Rough figures, taken from calculations and perturbed at random

With approximate HSE06, we obtain for the O self-interstitial paired with the O self-interstitial in baddeleyite-type HfO2 (remark: O_i–O_i(0) is lower with its parts further apart) a binding energy (positive if they attract) (O_i(0) + O_i(0) → O_i–O_i(0)) of 0.09 eV.